Estimates for ideal, clean interfaces

With ML-predicted r2SCAN+rVV10, we obtain for AlB2-type YSi2(11-20) on an InS(010) substrate (remark: this method failed a lab check: work of separation) a work of interfacial separation of 0.94 J m-2.
Calculations on bcc W(100) on a Ba3TiS5(001) substrate with ML-predicted r2SCAN+rVV10 (remark: this method failed a lab check: work of separation) yield a work of interfacial separation of 1.31 J m-2.
Calculations on SrMoO4(101) on a Cu2ZnGeSe4(101) substrate with ML-predicted r2SCAN+rVV10 yield a work of interfacial separation of 0.63 J m-2.
Calculations on ScPt3(100) on a Ca2AsI(10-14) substrate with ML-predicted r2SCAN+rVV10 (remark: this method failed a lab check: work of separation) yield a work of interfacial separation of 1.87 J m-2.
Calculations on FeP2(010) on a HfO2(010) (Pbca) substrate with ML-predicted r2SCAN+rVV10 yield a work of interfacial separation of 1.84 J m-2.
With ML-predicted r2SCAN+rVV10, we obtain for Fe3Al(111) on a trigonal La2O3(0001) substrate (remark: this method failed a lab check: work of separation) a work of interfacial separation of 2.41 J m-2.
With ML-predicted r2SCAN+rVV10, we obtain for TaAs(001) on a Pb(100) substrate a work of interfacial separation of 0.9 J m-2.
With ML-predicted r2SCAN+rVV10, we obtain for ZrRh3(100) on a PdCoO2(0001) substrate a work of interfacial separation of 5.17 J m-2.
With ML-predicted r2SCAN+rVV10, we obtain for Ta2B(001) on a CoGa(110) substrate a work of interfacial separation of 4.21 J m-2.
Calculations on Ho(10-11) on a RuAl(110) substrate with ML-predicted r2SCAN+rVV10 yield a work of interfacial separation of 3.54 J m-2.
With ML-predicted r2SCAN+rVV10, we obtain for Ga2AsP(100) [zincblende (110)] on a Sr2Ta2O7(010) substrate a work of interfacial separation of 0.94 J m-2.
With ML-predicted r2SCAN+rVV10, we obtain for CoGa(111) on a ZrSi2(001) substrate a work of interfacial separation of 4.14 J m-2.
With ML-predicted r2SCAN+rVV10, we obtain for AgMg(110) on Ti-ended Ti2AlC(0001) (211 MAX structure) (remark: this method has passed no lab check, and failed one on pairs that react) a work of separation (WoS) of 3.15 J m-2.
Calculations on Fm-3m Ag(111) on Cmce FeSi2(110) with ML-predicted r2SCAN+rVV10 (remark: this method failed a lab check: work of separation) yield a work of interfacial separation of 2.28 J m-2.
Calculations on SrNbO3(100) on a LiPd(10-10) substrate with ML-predicted r2SCAN+rVV10 yield a work of interfacial separation of 2.61 J m-2.
Calculations on ZnF2(110) on a RbIO3(11-20) substrate with ML-predicted r2SCAN+rVV10 yield a work of interfacial separation of 0.59 J m-2.
Calculations on SrHg(100) on a ThTe(110) substrate with ML-predicted r2SCAN+rVV10 yield a work of interfacial separation of 1.29 J m-2.
With ML-predicted r2SCAN+rVV10, we obtain for Bi2Ir2O7(100) on a cubic ZnS(100) substrate (remark: this method failed a lab check: work of separation) a work of interfacial separation of 1.86 J m-2.
With ML-predicted r2SCAN+rVV10, we obtain for a Pt(111) coating on ZrO2(101) (tetragonal zirconia type) (remark: this method failed a lab check: a work of adhesion's change between two substrates) a work of separation (WoS) of 1.29 J m-2.
Calculations on a TiAl(101) coating on rock salt-type NbN(110) with ML-predicted r2SCAN+rVV10 (remark: this method has passed no lab check, and failed one on pairs that react) yield a work of separation (WoS) of 3.58 J m-2.
With ML-predicted r2SCAN+rVV10, we obtain for Pm-3n W(110) on P21/m Zn3Mo2O9(001) (remark: this method failed a lab check: work of separation) a work of interfacial separation of 2.58 J m-2.
With ML-predicted r2SCAN+rVV10, we obtain for Fd-3m LaMg2(111) on Im-3m Ta(111) a work of interfacial separation of 2.73 J m-2.
With ML-predicted r2SCAN+rVV10, we obtain for Pm-3m ThRh3(111) on P-31c Ti6O(0001) a work of interfacial separation of 5.08 J m-2.
With ML-predicted r2SCAN+rVV10, we obtain for Pt2Ge(11-21) on a WC(11-20) substrate a work of interfacial separation of 4.01 J m-2.
With ML-predicted r2SCAN+rVV10, we obtain for RuAl2(101) on a LaBO3(100) substrate a work of interfacial separation of 1.71 J m-2.
Calculations on GaAs(100) on a RbTmO2(0001) substrate with ML-predicted r2SCAN+rVV10 yield a work of interfacial separation of 0.4 J m-2.
With ML-predicted r2SCAN+rVV10, we obtain for TiRu(111) on a CoSi(100) substrate a work of interfacial separation of 4.17 J m-2.
With ML-predicted r2SCAN+rVV10, we obtain for Cmcm VB(010) on Fm-3m LuS(100) a work of interfacial separation of 2.38 J m-2.
Calculations on SrAg5(10-10) on a ThOSe(001) substrate with ML-predicted r2SCAN+rVV10 (remark: this method failed a lab check: work of separation) yield a work of interfacial separation of 0.99 J m-2.
Calculations on TmTl(110) on a HfB12(111) substrate with ML-predicted r2SCAN+rVV10 yield a work of interfacial separation of 3.51 J m-2.
Calculations on YB12(110) on a W2B(101) substrate with ML-predicted r2SCAN+rVV10 yield a work of interfacial separation of 4.89 J m-2.
Calculations on Hf(10-11) on a ScPd3(111) substrate with ML-predicted r2SCAN+rVV10 yield a work of interfacial separation of 3.9 J m-2.